Crystal, Symmetry, Theory, Abbe number Vd
LiLaBr4, P2/m, ML-r2SCAN+rVV10 shifted to the HSE06 gap, 27.4